Formula & Space group & Method & Remark & Highest-frequency Γ mode without LO–TO splitting [1/cm] \\
\hline
AsBaLi & P6₃/mmc, No. 194 & ML-r2SCAN+rVV10 & without LO-TO splitting & 369 \\
CsFeGe₂O₆ & I4₁/a, No. 88 & ML-DFT (r2SCAN) & without LO-TO splitting & 908 \\
O₁₂Rb₂SrV₄ & P4/nbm, No. 125 & ML-DFT (r2SCAN) & without LO-TO splitting & 995 \\
Ra2WO5 & I4mm & ML-DFT (r2SCAN) & without LO-TO splitting & 866 \\
C₂SiSn₂Ti₆ & P-3m1, No. 164 & ML-DFT (r2SCAN) & without LO-TO splitting & 611 \\
F₇MnRbZr & Cmcm, No. 63 & ML-r2SCAN+U & without LO-TO splitting & 596 \\
N₄P₂Zn & R-3, No. 148 & ML-DFT (r2SCAN) & without LO-TO splitting & 1174 \\
ReMnGe2 & Pmn21 & ML-DFT (r2SCAN) & without LO-TO splitting & 303 \\
Mn₃Rh₄S₁₄Sc₂Zr & P-1, No. 2 & ML-DFT (r2SCAN) & without LO-TO splitting & 372 \\
ordered Al₀.₇₅In₀.₂₅O₂ & I-43m, No. 217 & ML-DFT (r2SCAN) & without LO-TO splitting & 1083 \\
Ba₂MnO₆Sc & Fm-3m, No. 225 & ML-r2SCAN+U & without LO-TO splitting & 658 \\
H₄KO₁₄P₄Sc & P-1, No. 2 & ML-r2SCAN+rVV10 & without LO-TO splitting & 3420 \\
Cl₃O₂Re & P2₁/c, No. 14 & ML-r2SCAN+rVV10 & without LO-TO splitting & 1044 \\
As₃Co₆Mo₈O₄₈P₉ & P3m1, No. 156 & ML-r2SCAN+U & without LO-TO splitting & 1196 \\
F₆FrNiV & Imma, No. 74 & ML-r2SCAN+U & without LO-TO splitting & 590 \\
Mg₉P₉Sc₂Y & Amm2, No. 38 & ML-r2SCAN+rVV10 & without LO-TO splitting & 403 \\
cadmium aluminum selenide & Fd-3m, No. 227 & ML-DFT (r2SCAN) & without LO-TO splitting & 354 \\
Al₅CoO₁₈Te₃ & P-3, No. 147 & ML-DFT (r2SCAN) & without LO-TO splitting & 834 \\
Hf4CN3 & Pm-3m & ML-DFT (r2SCAN) & without LO-TO splitting & 590 \\
Heusler Pd₂SnY & - & ML-DFT (r2SCAN) & without LO-TO splitting & 168 \\
HfK₄Se₄ & P4₂/nmc, No. 137 & ML-r2SCAN+rVV10 & without LO-TO splitting & 259 \\
Bi₂Hg₃P₄ & P31m, No. 157 & ML-r2SCAN+rVV10 & without LO-TO splitting & 349 \\
SiNiTe2O8 & P3 & ML-DFT (r2SCAN) & without LO-TO splitting & 901 \\
La3In6P3SeO18 & P-1 & ML-DFT (r2SCAN) & without LO-TO splitting & 1055 \\
CdClO₄Re & C2/m, No. 12 & ML-DFT (r2SCAN) & without LO-TO splitting & 1020 \\
MnO₄PTl & C2/c, No. 15 & ML-DFT (r2SCAN) & without LO-TO splitting & 1086 \\
Ni4B6O13 & F-43m & ML-DFT (r2SCAN) & without LO-TO splitting & 1193 \\
O₅TiW & P-1, No. 2 & ML-DFT (r2SCAN) & without LO-TO splitting & 966 \\
NiO₆Sr₂Y & I4/m, No. 87 & ML-PBEsol+U & without LO-TO splitting & 710 \\
stannous sulfide & P2₁/m, No. 11 & ML-r2SCAN+rVV10 & without LO-TO splitting & 255 \\
CoNiTi₂ & Amm2, No. 38 & ML-DFT (r2SCAN) & without LO-TO splitting & 285 \\
Bi₄Mg₃O₉ & P-1, No. 2 & ML-DFT (r2SCAN) & without LO-TO splitting & 656 \\